Machine-learning estimates, not calculations

{"compound": "I4/mcm Zr₂Ni(110)/R3̄m RbNdSe₂(101̄4) stack", "method": "ML-predicted r2SCAN+rVV10", "remark": "this method failed a lab check: work of separation", "work of separation [J/m²]": 1.53}
{"compound": "P6₃/mmc Hf(0001)/R3̄m TlBiS₂(0001) stack", "method": "ML-predicted r2SCAN+rVV10", "remark": "this method failed a lab check: work of separation", "work of separation [J/m²]": 0.77}
{"compound": "Cmcm ScGe2(021) on Fm-3m Al(100)", "method": "ML-predicted r2SCAN+rVV10", "work of separation [J/m²]": 1.84}
{"compound": "P6₃/mmc PtSb(101̄0)/Pmmn TaNi₃(100) stack", "method": "ML-predicted r2SCAN+rVV10", "work of separation [J/m²]": 2.6}
{"compound": "P6₃/mmc Na₃P(0001)/P3̄m1 MgO₂H₂(0001) stack", "method": "ML-predicted r2SCAN+rVV10", "work of separation [J/m²]": 0.58}
{"compound": "Pm3̄m CoAl(100)/I4/mcm CuAl₂(211) stack", "method": "ML-predicted r2SCAN+rVV10", "work of separation [J/m²]": 5.89}
{"compound": "Fd3̄m YNi₂(100)/Pm3̄n Mo₃Ge(111) stack", "method": "ML-predicted r2SCAN+rVV10", "work of separation [J/m²]": 3.74}
{"compound": "Pm-3m FeNi3(110) on P3121 Te(10-10)", "method": "ML-predicted r2SCAN+rVV10", "remark": "this method failed a lab check: work of separation", "work of separation [J/m²]": 2.6}
{"compound": "I4/mcm Nb₅Si₃(100)/Fm3̄m HfN(100) stack", "method": "ML-predicted r2SCAN+rVV10", "work of separation [J/m²]": 2.74}
{"compound": "Cmcm Hf₃AlN(010)/Pmmn Ag₃Sn(001) stack", "method": "ML-predicted r2SCAN+rVV10", "work of separation [J/m²]": 3.15}
{"compound": "Fm-3m Cs2TeCl6(111) on R-3m BaTiF6(11-20)", "method": "ML-predicted r2SCAN+rVV10", "work of separation [J/m²]": 0.24}
{"compound": "P6₃/mmc Ti₂AlC(0001)/Fd3̄m LuRh₂(100) stack", "method": "ML-predicted r2SCAN+rVV10", "work of separation [J/m²]": 4.34}